Machine-learning estimates, not calculations

{"compound": "P4/mmm FeNi(001) on P6/mmm YSi2(11-20)", "method": "ML-r2SCAN+rVV10", "work of separation [J m-2]": 2.9}